At the ML-hybrid DFT (HSE06) level, a (110)-oriented surface of hübnerite (MnWO4) (from the bulk band edges) shows an IP of 7.7 eV.
At the ML-hybrid DFT (HSE06) level, a (010)-oriented surface of C12H16O4 (P-1) (from the bulk band edges) shows an IP of 6.2 eV.
At the ML-r2SCAN+U level, a (110)-oriented surface of MgTl2CdNiF8 (Fm-3m) (from the bulk band edges) shows an IP of 7.2 eV.
According to ML-hybrid DFT (HSE06), a (10-2)-oriented surface of Ni2P2O7 (P2_1/c) (from the bulk band edges) has an IP of 9.1 eV.